Estimated by a model fitted to DFT

[ML-estimated r2SCAN+rVV10] film of PrPt2(111) (Fd-3m) on SiO2(10-10) (P3221) (remark: this method failed a lab check: work of separation): separation work = 3.3 J/m²